These calculated values have been blurred a little, so none is exact

formula & case & theory & charge-conserving binding energy for Sc_Hf(-1) + Sn_Hf(0) → Sc_Hf–Sn_Hf(-1) [eV] \\
\hline
monoclinic HfO2 & Sn on the Hf sublattice directly beside substitutional Sc on the Hf site & approximate HSE06 & -0.03 \\